Estimates for ideal, clean interfaces

## V(110) on NaTaO3(001) (orthorhombic perovskite structure)
ML-r2SCAN+rVV10 results
remark: this method failed a lab check: a work of adhesion's change between two substrates
W_sep: 2.46 J/m2

## Fm-3m DyH2(111) on a R-3c GaF3(0001) substrate
ML-r2SCAN+rVV10 results
remark: this method failed a lab check: work of separation
W_sep: 2.13 J/m2